Estimates for ideal, clean interfaces

CoAl(110)–KBr(001) interface / ML-estimated r2SCAN+rVV10 (remark: this method failed a lab check: a work of adhesion's change between two substrates) / interface separation energy: 0.33 J/m^2